Rb$_{2}$GeB$_{4}$O$_{9}$ in #4 by ML-HSE06 hybrid DFT -> ε$_{inf}$ 2.4
Hf$_{4}$NiP in #124, (110)-oriented surface by ML-r2SCAN meta-GGA -> surface energy per unit area 2.1 J/m^2
CdS/In$_{0.1875}$Al$_{0.3125}$Ga$_{0.5}$As (substrate: GaAs(001)) by ML-HSE06+SOC (remark: this method failed a lab check) -> electron barrier from the first layer into the second layer 0.8 eV
Zn$_{2}$SnSiAs$_{4}$ in #31, (010)-oriented surface by an ML model of the study of adsorption in HSE06 (starting from r2SCAN+rVV10's structures) -> E$_{ads}$(S) from HSE06 0.4 eV
Ni$_{13}$Ir$_{2}$ in #2 by ML-HSE06 hybrid DFT -> predicted bandgap 0.0 eV
I41md TaAs(001) on C2/m Al2O3(100) by ML-r2SCAN+rVV10 (remark: this method failed a lab check) -> ideal work of separation 1.3 J/m^2
PdSeO$_{3}$ homobilayer by ML-r2SCAN+rVV10 (remark: this method failed a lab check) -> W$_{sep}$ 0.41 J/m^2
Nb3Cr9Ge4 in Pm, (10-1) surface by ML-RPBE -> energy of hydrogen adsorption with the revised Perdew–Burke–Ernzerhof (RPBE) functional -0.8 eV